PtTe/single-layer PdS2 junction by ML-r2SCAN+rVV10 => unrelaxed work of separation W_sep 0.3 J/m2
interface of In0.25Al0.5Ga0.25Sb with GaSb (substrate: GaSb(001)) by ML-HSE06 with spin–orbit coupling (remark: this method failed a lab check) => valence band offset of In0.25Al0.5Ga0.25Sb with respect to GaSb -0.1 eV
Hf in the Au matrix (T = 550 K) by ML-r²SCAN => grain boundary segregation free energy -0.2 eV
amorphous Ge–Sb–Se–S (58 at.% Ge, 5 at.% Sb, 23 at.% Se and 14 at.% S) by ML-r2SCAN+rVV10 (remark: a learned potential made the glass) => modulus of elasticity 44 GPa
MgZnSe2 (I-42d) by ML-r²SCAN => hole eff. mass 0.9 mₑ
Ti6InBi (Pm-3), (100) surface by ML-r²SCAN => surface energy per unit area 1.5 J/m2
Sc3Rh5Si2 (P4/mbm, tetragonal), neutral missing Si atom, silicon-rich environment by ML-r²SCAN => E_f 2.9 eV
Fe2TiSi (Fm-3m) by ML-r²SCAN (remark: without LO-TO splitting) => highest-frequency Γ mode without LO–TO splitting 361 1/cm